{"formula": "Pb₁₃H₂₁NO₃", "sg": "P2₁, monoclinic", "xc": "ML-r2SCAN+rVV10", "hole mass [m_e]": 1.02}